# Predictions of a model fitted to DFT for materials that may not exist (not first-principles results)

magnesium gallium tin carbide (MgGa10Sn2C10) in Ama2, carbon-site nitrogen
functional: ML-HSE06 hybrid DFT
remark: further charges may be stable
transition level above valence band (+1/0): 1.27 eV

InSe in R3m, As on Se's site
functional: ML-r2SCAN+rVV10 with HSE06 band edges
remark: further charges may be stable
transition level above valence band (+1/0): 0.01 eV